Machine-learning estimates, not calculations

crystal  functional  remark  work of separation [J/m²]
Ibam Na₃AgO₂(001)/Pnma CaTiO₃(010) junction  surrogate r2SCAN+rVV10  -  1.64
P4/nmm ThOSe(001)/I-4 ZnAl₂Se₄(001) junction  surrogate r2SCAN+rVV10  -  0.67
Im-3m Li(100)/Fd-3m C(110) junction  surrogate r2SCAN+rVV10  this method failed a lab check: work of separation  2.93
Pmmn Ag₃Sn(100)/P6₃/mmc LiO(0001) junction  surrogate r2SCAN+rVV10  this method failed a lab check: work of separation  0.79
P6₃/mmc InGaO₃(0001)/Pnma SrCO₃(001) junction  surrogate r2SCAN+rVV10  -  0.92
Im-3m Li(111)/P4/mbm Mo₃B₂(110) junction  surrogate r2SCAN+rVV10  -  3.11
R-3m YOF(0001)/P4bm Ba₂TiSi₂O₈(110) junction  surrogate r2SCAN+rVV10  -  0.76
P63/mmc NiSb(10-10) on P42/mnm IrO2(110)  surrogate r2SCAN+rVV10  -  1.46
Im-3m Mo(100)/P6₃/mmc Sm(0001) junction  surrogate r2SCAN+rVV10  -  3.57
Fd-3m LiZn(111)/Pm-3m YZn(111) junction  surrogate r2SCAN+rVV10  -  1.79
P6/mmm YSi₂(10-10)/Fd-3m PrPt₂(110) junction  surrogate r2SCAN+rVV10  -  3.19
I4/mcm CuAl₂(110)/Pm-3m BaSnO₃(100) junction  surrogate r2SCAN+rVV10  this method failed a lab check: work of separation  2.43
P6/mmm LaGa2(10-12) on R-3m PdCoO2(0001)  surrogate r2SCAN+rVV10  -  3.93
P-31c Ti6O(0001) on R-3m Ba3V2O8(0001)  surrogate r2SCAN+rVV10  this method failed a lab check: work of separation  1.21
Fm-3m BaTe(100)/F-43m ZnSe(100) junction  surrogate r2SCAN+rVV10  -  0.57
Im-3m Cs(110)/Fd-3m PrMg₂(111) junction  surrogate r2SCAN+rVV10  -  0.54
I4₁md NbP(103)/Cmcm YGe(111) junction  surrogate r2SCAN+rVV10  -  2.13
P2₁/m HfSe₃(001)/P4₂/nmc HfO₂(100) junction  surrogate r2SCAN+rVV10  -  0.68
Pnma MoGe₂(001)/Pm-3m ZrIr₃(110) junction  surrogate r2SCAN+rVV10  -  4.66
Ibam Ti₆Ge₅(010)/P6₂22 CrSi₂(10-10) junction  surrogate r2SCAN+rVV10  this method failed a lab check: work of separation  3.73
Cmcm ScSi(010)/Fddd TiSi₂(010) junction  surrogate r2SCAN+rVV10  -  2.58
P6₃mc ZnO(11-20)/P-3m1 CaZn₂P₂(10-11) junction  surrogate r2SCAN+rVV10  -  1.25
interface between Pb(111) and BaO(001) (rock salt structure)  surrogate r2SCAN+rVV10  this method failed a lab check: a work of adhesion's change between two substrates  0.55
Fd-3m PrPt₂(111)/P-6m2 InSe(0001) junction  surrogate r2SCAN+rVV10  this method failed a lab check: work of separation  1.27
Im-3m Na(110)/Pnma AlO₂H(100) junction  surrogate r2SCAN+rVV10  this method failed a lab check: work of separation  0.42
interface between Ag(001) and Si₃N₄(0001) (β-silicon nitride structure)  surrogate r2SCAN+rVV10  this method failed its lab check  1.08
P31c Si₃N₄(10-10)/P-4m2 AlInP₂(112) [zincblende (110)] junction  surrogate r2SCAN+rVV10  -  1.96
Pa-3 PtAs₂(110)/I-42d CdSnAs₂(110) junction  surrogate r2SCAN+rVV10  -  1.37
Pm-3m Fe₄N(100)/P4/nmm SmSF(001) junction  surrogate r2SCAN+rVV10  this method failed a lab check: work of separation  2.37
Fm-3m Pd(100) on Fd-3m LaRh2(100)  surrogate r2SCAN+rVV10  -  3.9
I-42d CuBS₂(103)/F-43m BeS(110) junction  surrogate r2SCAN+rVV10  -  0.52
Im-3m Mo(111)/P4/mmm CoPt(100) junction  surrogate r2SCAN+rVV10  -  4.72